Compound, Space group, System, Functional, Result
monoclinic K4VPPdO8, C2/m, -, ML-r2SCAN, ε_elec from r2SCAN 2.90
monoclinic LaBSe3, P21/c, -, ML-r2SCAN and PBEsol+U, clamped-ion dielectric permittivity ε(∞) 7.85
ZnBi3Ge3Sb5O24, P3, -, ML-HSE06, estimated E_g 3.64 eV
triclinic PbSrBaSi3O9, P-1, (1-21) surface plane, an ML model of the study of adsorption in HSE06+D4 (starting from r2SCAN's structures), adsorption energy of hydrogen from HSE06 with the D4 dispersion correction 0.93 eV